Estimates, from a fitted model

For each compound: ML-estimated enthalpy of formation [eV per atom]; ML-estimated volume per atom [Å³]
MnF6 = -1.83 12.80
Ba2NaF5 = -3.85 17.38
Mn3N1.85Si0.1 = -0.43 10.33
MgP2 = -0.53 22.4
DySnBrO3 = -2.62 17.15
Na15P4Se16Cl3 = -1.05 24.9
KCdBr3 = -1.48 30.3
Ag2KSe2 = -0.56 24.9